{"compound": "SrCaHgO3", "space_group": "C2/m", "system": "at 300 K", "method": "ML-r2SCAN", "lattice part of the thermal conductivity along c [W/m-K]": 4.6}
{"compound": "Tl2CdSiSe4", "space_group": "#121", "system": "at 300 K", "method": "ML-r²SCAN+rVV10", "lattice part of the thermal conductivity along c [W/m-K]": 0.63}
{"compound": "As2Te2Se", "space_group": "#166", "system": "at 300 K", "method": "ML-r²SCAN+rVV10", "lattice part of the thermal conductivity along c [W/m-K]": 0.55}
{"compound": "K6OBr4", "space_group": "#167", "system": "at 300 K", "method": "ML-r²SCAN+rVV10", "lattice part of the thermal conductivity along c [W/m-K]": 0.63}
{"compound": "PbSc2Si3O10", "space_group": "#3", "system": "at 300 K", "method": "ML-r2SCAN", "lattice part of the thermal conductivity along c [W/m-K]": 3.15}
{"compound": "SrCaZn2As2F2", "space_group": "#99", "system": "at 300 K", "method": "ML-r2SCAN", "lattice part of the thermal conductivity along c [W/m-K]": 1.97}
{"compound": "iron aluminum oxide FeAlO2", "space_group": "#194", "system": "at 300 K", "method": "ML-r2SCAN", "lattice part of the thermal conductivity along c [W/m-K]": 22.8}
{"compound": "Rb5AgP2", "space_group": "P63/mmc", "system": "at 300 K", "method": "ML-r2SCAN", "lattice part of the thermal conductivity along c [W/m-K]": 0.70}
{"compound": "CuMoO4", "space_group": "P1", "system": "at 300 K", "method": "ML-r2SCAN", "lattice part of the thermal conductivity along c [W/m-K]": 3.25}
{"compound": "manganese yttrium aluminum sulfide MnY2AlS6", "space_group": "#15", "system": "at 300 K", "method": "ML-r2SCAN", "lattice part of the thermal conductivity along c [W/m-K]": 1.85}
{"compound": "Na2Ca3Si3O10", "space_group": "#15", "system": "at 300 K", "method": "ML-r2SCAN", "lattice part of the thermal conductivity along c [W/m-K]": 3.8}
{"compound": "magnesium manganese telluride MgMnTe2", "space_group": "#6", "system": "at 300 K", "method": "ML-r²SCAN+rVV10", "lattice part of the thermal conductivity along c [W/m-K]": 5.7}
{"compound": "Ti3Mn2Pd3O16", "space_group": "Cmc21", "system": "at 300 K", "method": "ML-r²SCAN+U", "lattice part of the thermal conductivity along c [W/m-K]": 7.9}
{"compound": "Rb4IrO4", "space_group": "C2/m", "system": "at 300 K", "method": "ML-r2SCAN", "lattice part of the thermal conductivity along c [W/m-K]": 1.08}
{"compound": "Lu3IrO7", "space_group": "C2221", "system": "at 300 K", "method": "ML-r2SCAN", "lattice part of the thermal conductivity along c [W/m-K]": 3.18}
{"compound": "Nb3Cu2SiAgSn2S12", "space_group": "P-1", "system": "at 300 K", "method": "ML-r²SCAN+rVV10", "lattice part of the thermal conductivity along c [W/m-K]": 0.61}
{"compound": "cesium tin bismuth sulfide Cs4Sn3BiS4", "space_group": "#9", "system": "at 300 K", "method": "ML-r²SCAN+rVV10", "lattice part of the thermal conductivity along c [W/m-K]": 0.347}
{"compound": "FeGaP2", "space_group": "Pmc21", "system": "at 300 K", "method": "ML-r2SCAN", "lattice part of the thermal conductivity along c [W/m-K]": 47}
{"compound": "barium magnesium molybdenum nitride BaMg2MoN4", "space_group": "#31", "system": "at 300 K", "method": "ML-r2SCAN", "lattice part of the thermal conductivity along c [W/m-K]": 6.8}
{"compound": "cesium barium tantalum oxide Cs2BaTa2O7", "space_group": "#139", "system": "at 300 K", "method": "ML-r2SCAN", "lattice part of the thermal conductivity along c [W/m-K]": 1.16}
{"compound": "yttrium mercury fluoride YHgF5", "space_group": "#2", "system": "at 300 K", "method": "ML-r2SCAN", "lattice part of the thermal conductivity along c [W/m-K]": 1.42}
{"compound": "MgSn(BO3)2", "space_group": "R-3", "system": "at 300 K", "method": "ML-r2SCAN", "lattice part of the thermal conductivity along c [W/m-K]": 12.0}
{"compound": "cesium iron fluoride CsFeF4", "space_group": "#51", "system": "at 300 K", "method": "ML-r²SCAN+U", "lattice part of the thermal conductivity along c [W/m-K]": 1.01}
{"compound": "barium praseodymium silver oxide BaPrAgO3", "space_group": "#11", "system": "at 300 K", "method": "ML-r2SCAN", "lattice part of the thermal conductivity along c [W/m-K]": 2.42}
{"compound": "zinc bromide ZnBr2", "space_group": "#164", "system": "at 300 K", "method": "ML-r²SCAN+rVV10", "lattice part of the thermal conductivity along c [W/m-K]": 0.60}
{"compound": "Sr3Hf2MgCrO11", "space_group": "#139", "system": "at 300 K", "method": "ML-r2SCAN", "lattice part of the thermal conductivity along c [W/m-K]": 2.13}
{"compound": "silver tantalum oxide Ag2Ta4O11", "space_group": "#9", "system": "at 300 K", "method": "ML-r2SCAN", "lattice part of the thermal conductivity along c [W/m-K]": 1.55}
{"compound": "silver yttrium aluminum oxide Ag2YAlO4", "space_group": "#164", "system": "at 300 K", "method": "ML-r2SCAN", "lattice part of the thermal conductivity along c [W/m-K]": 11.2}
{"compound": "nickel ruthenium palladium oxide NiRuPdO4", "space_group": "#74", "system": "at 300 K", "method": "ML-r²SCAN+U", "lattice part of the thermal conductivity along c [W/m-K]": 19.7}
{"compound": "NbGeTeO5", "space_group": "#14", "system": "at 300 K", "method": "ML-r2SCAN", "lattice part of the thermal conductivity along c [W/m-K]": 3.8}
{"compound": "calcium cadmium arsenide CaCd2As2", "space_group": "#164", "system": "at 300 K", "method": "ML-r2SCAN", "lattice part of the thermal conductivity along c [W/m-K]": 2.17}
{"compound": "magnesium zinc telluride MgZnTe2", "space_group": "#26", "system": "at 300 K", "method": "ML-r²SCAN+rVV10", "lattice part of the thermal conductivity along c [W/m-K]": 9.0}